These calculated values have been blurred a little, so none is exact

monoclinic HfO2 [P21/c], Mg on Hf's site next to Sn on Hf's site | approximate HSE06 (remark: the host may rearrange around Mg_Hf–Sn_Hf(+2); the host may rearrange around Mg_Hf(+2)) | complex binding energy for Fermi level at the host's own trapped hole's level (isolated defects minus complex): 0.29 eV
HfZrO4 (hafnium zirconium oxide) [Pc], complex of N on the O site and F on the O site, chemically ordered alloy | approximate HSE06 | complex binding energy for neutral defects (isolated defects minus complex): 3.44 eV